* trigonal C4 In5 Nb1 Rh3 (P31m): ML-r²SCAN phonon contribution to the Helmholtz free energy (T = 1000 K) -338 meV per atom
* monoclinic Al4 Lu2 Ni1 O14 Rb1 Zn2 (P2_1/c): ML-r²SCAN+U phonon contribution to the Helmholtz free energy (T = 1000 K) -195 meV per atom
* La3Pd3Sb4 (I-43d): ML-r²SCAN+rVV10 phonon contribution to the Helmholtz free energy (T = 1000 K) -510 meV per atom
* rhombohedral Cs2 Cu1 Rb3 Sb2 (R-3m): ML-r²SCAN+rVV10 phonon contribution to the Helmholtz free energy (T = 1000 K) -632 meV per atom
* BeCdSi2P4 (I-4): ML-r²SCAN phonon contribution to the Helmholtz free energy (T = 1000 K) -245 meV per atom
* orthorhombic Cd1 Cu2 S2 Se2 Si1 (Fmm2): ML-r²SCAN phonon contribution to the Helmholtz free energy (T = 1000 K) -389 meV per atom
* triclinic Cu1 Fe1 O3 Se1 Sr2 (P-1): ML-r²SCAN phonon contribution to the Helmholtz free energy (T = 1000 K) -337 meV per atom
* FeNbMoO7 (P-1): ML-r²SCAN+U phonon contribution to the Helmholtz free energy (T = 1000 K) -220 meV per atom
* rhombohedral O6 Sn2 Th1 (R-3c): ML-r²SCAN+U phonon contribution to the Helmholtz free energy (T = 1000 K) -226 meV per atom
* orthorhombic Ge1 La1 Na1 O4 (Pnma): ML-r²SCAN phonon contribution to the Helmholtz free energy (T = 1000 K) -255 meV per atom
* Ga6C (R-3m): ML-r²SCAN phonon contribution to the Helmholtz free energy (T = 1000 K) -395 meV per atom
* Ge3Mo3W6O26 (P1): ML-r²SCAN+U phonon contribution to the Helmholtz free energy (T = 1000 K) -199 meV per atom
* ScGa2Cu3BiO8 (P21/c): ML-r²SCAN phonon contribution to the Helmholtz free energy (T = 1000 K) -249 meV per atom
* hexagonal Tc2 U1 (P6_3/mmc): ML-r²SCAN phonon contribution to the Helmholtz free energy (T = 1000 K) -461 meV per atom
* monoclinic Al3 Cu1 O8 (C2/m): ML-r²SCAN+U phonon contribution to the Helmholtz free energy (T = 1000 K) -130 meV per atom
* monoclinic As3 Ba6 Sb1 (P2_1/m): ML-r²SCAN+rVV10 phonon contribution to the Helmholtz free energy (T = 1000 K) -564 meV per atom
* orthorhombic La1 N1 P1 Ru2 (Cmcm): ML-r²SCAN phonon contribution to the Helmholtz free energy (T = 1000 K) -315 meV per atom
* hexagonal vanadium dihydride (VH2) (P6/mmm): ML-r²SCAN phonon contribution to the Helmholtz free energy (T = 1000 K) 1 meV per atom
* hexagonal potassium hexafluoropalladate(IV) (K2PdF6) (P6_3mc): ML-r²SCAN phonon contribution to the Helmholtz free energy (T = 1000 K) -328 meV per atom
* UFe2Ge2 (I4/mmm): ML-r²SCAN phonon contribution to the Helmholtz free energy (T = 1000 K) -420 meV per atom
* tetragonal Cu2 O3 Pb1 (P-4c2): ML-r²SCAN+U phonon contribution to the Helmholtz free energy (T = 1000 K) -307 meV per atom
* IrBiAs (P21/c): ML-r²SCAN phonon contribution to the Helmholtz free energy (T = 1000 K) -414 meV per atom
* hexagonal Ca1 Ge3 O13 Y4 (P6_3): ML-r²SCAN phonon contribution to the Helmholtz free energy (T = 1000 K) -221 meV per atom
* Mg2RhSn2 (C2/m): ML-r²SCAN phonon contribution to the Helmholtz free energy (T = 1000 K) -430 meV per atom
* triclinic P1 S4 Tl1 (P-1): ML-r²SCAN+rVV10 phonon contribution to the Helmholtz free energy (T = 1000 K) -388 meV per atom
* orthorhombic Bi2 Ca2 O5 (Pnma): ML-r²SCAN phonon contribution to the Helmholtz free energy (T = 1000 K) -296 meV per atom
* trigonal F6 Sr1 Zn2 (P-31m): ML-r²SCAN phonon contribution to the Helmholtz free energy (T = 1000 K) -320 meV per atom
* cubic Au3 Sb4 Sm3 (I-43d): ML-r²SCAN+rVV10 phonon contribution to the Helmholtz free energy (T = 1000 K) -510 meV per atom
* LaLuCu2O2Se2 (P4mm): ML-r²SCAN phonon contribution to the Helmholtz free energy (T = 1000 K) -402 meV per atom
* NiC2N4H2 (Pnnm): ML-r²SCAN phonon contribution to the Helmholtz free energy (T = 1000 K) -52 meV per atom
* monoclinic Hg3 S2 Se1 (C2): ML-r²SCAN+rVV10 phonon contribution to the Helmholtz free energy (T = 1000 K) -515 meV per atom
* rhombohedral Ba2 O10 Sr2 W3 (R3): ML-r²SCAN+U phonon contribution to the Helmholtz free energy (T = 1000 K) -278 meV per atom